Estimated by a model fitted to DFT

orthorhombic MgGeN2 (120) covered by hexagonal BeO (10-10)
functional: ML-predicted r²SCAN+rVV10
ideal work of separation: 1.34 J/m²